Machine-learning estimates for materials that may not exist

Calculations on amorphous Bi64S36 oxide with ML-r²SCAN+rVV10 (remark: a learned potential made the glass) yield a mean coordination of the cations of 5.02. Calculations on amorphous Te-Hf-Ti-O (cation ratio Te:Hf:Ti = 58:28:14) with ML-r²SCAN+rVV10 (remark: a learned potential made the glass) yield a mean coordination of the cations of 4.83. Calculations on amorphous gallium germanium zinc oxide (Ga₀.₅₅Ge₀.₃₇Zn₀.₀₈O₁.₆₄₅) with ML-r²SCAN+rVV10 (remark: a learned potential made the glass) yield a mean coordination of the cations of 4.54. Calculations on amorphous germanium tellurium zinc oxide (Ge₀.₄₅Te₀.₃₆Zn₀.₁₉O₁.₈₁) with ML-r²SCAN+rVV10 (remark: a learned potential made the glass) yield a mean coordination of the cations of 4.20. With ML-r²SCAN+rVV10, we obtain for amorphous SiZrAlBON (17.2 at.% Si, 9 at.% Zr, 7.1 at.% Al, 4.1 at.% B, 49.5 at.% O and 13.1 at.% N) (remark: a learned potential made the glass) a mean coordination of the cations of 4.40. With ML-r²SCAN+rVV10, we obtain for amorphous Al36Ti32Hf20Mg12 oxide (remark: a learned potential made the glass) a mean coordination of the cations of 5.36. Calculations on amorphous Si57Pb37Sb6 oxide with ML-r²SCAN+rVV10 (remark: a learned potential made the glass) yield a mean coordination of the cations of 4.44. Calculations on amorphous Zn54W25Mg21 oxide with ML-r²SCAN+rVV10 (remark: a learned potential made the glass) yield a mean coordination of the cations of 4.65. Calculations on amorphous aluminum hafnium tungsten oxide (Al₀.₇₂Hf₀.₂₁W₀.₀₇O₁.₇₁) with ML-r²SCAN+rVV10 (remark: a learned potential made the glass) yield a mean coordination of the cations of 5.05. Calculations on amorphous Si37La36In27 oxide with ML-r²SCAN+rVV10 (remark: a learned potential made the glass) yield a mean coordination of the cations of 5.53. With ML-r²SCAN+rVV10, we obtain for amorphous tin indium germanium aluminum oxide (Sn₀.₅₃In₀.₂₅Ge₀.₁₃Al₀.₀₉O₁.₈₃) (remark: a learned potential made the glass) a mean coordination of the cations of 5.59. Calculations on amorphous hafnium aluminum silicon oxide (Hf₀.₇₂Al₀.₂₅Si₀.₀₃O₁.₈₇₅) with ML-r²SCAN+rVV10 (remark: a learned potential made the glass) yield a mean coordination of the cations of 5.92. With ML-r²SCAN+rVV10, we obtain for amorphous Sn36S27Sb20Zn17 oxide (remark: a learned potential made the glass) a mean coordination of the cations of 4.92. With ML-r²SCAN+rVV10, we obtain for amorphous silicon magnesium yttrium boron oxide (Si₀.₅₃Mg₀.₂₄Y₀.₁₈B₀.₀₅O₁.₆₄₅) (remark: a learned potential made the glass) a mean coordination of the cations of 4.61. With ML-r²SCAN+rVV10, we obtain for amorphous Te57Al31Y12 oxide (remark: a learned potential made the glass) a mean coordination of the cations of 4.40. Calculations on amorphous SrON (55.5 at.% Sr, 22.7 at.% O and 21.8 at.% N) with ML-r²SCAN+rVV10 (remark: a learned potential made the glass) yield a mean coordination of the cations of 5.01. Calculations on amorphous Al65La20B15 oxide with ML-r²SCAN+rVV10 (remark: a learned potential made the glass) yield a mean coordination of the cations of 4.81. With ML-r²SCAN+rVV10, we obtain for amorphous LuSiON (20.5 at.% Lu, 18.9 at.% Si, 44.9 at.% O and 15.8 at.% N) (remark: a learned potential made the glass) a mean coordination of the cations of 5.07. Calculations on amorphous silicon aluminum zinc oxide (Si₀.₆₄Al₀.₂₇Zn₀.₀₉O₁.₇₇₅) with ML-r²SCAN+rVV10 (remark: a learned potential made the glass) yield a mean coordination of the cations of 4.04. With ML-r²SCAN+rVV10, we obtain for amorphous zinc tellurium tungsten oxide (Zn₀.₆₉Te₀.₁₇W₀.₁₄O₁.₄₅) (remark: a learned potential made the glass) a mean coordination of the cations of 4.43. With ML-r²SCAN+rVV10, we obtain for amorphous TiON (38.2 at.% Ti, 32.8 at.% O and 29.1 at.% N) (remark: a learned potential made the glass) a mean coordination of the cations of 5.29. With ML-r²SCAN+rVV10, we obtain for amorphous Ti-doped GeO₂ (5 cation % Ti) (remark: a learned potential made the glass) a mean coordination of the cations of 4.07. With ML-r²SCAN+rVV10, we obtain for amorphous Hf65Ta35 oxynitride with 13% N (remark: a learned potential made the glass) a mean coordination of the cations of 6.12. Calculations on amorphous germanium hafnium niobium silicon oxide (Ge₀.₄₂Hf₀.₃₁Nb₀.₁₉Si₀.₀₈O₂.₀₉₅) with ML-r²SCAN+rVV10 (remark: a learned potential made the glass) yield a mean coordination of the cations of 5.01.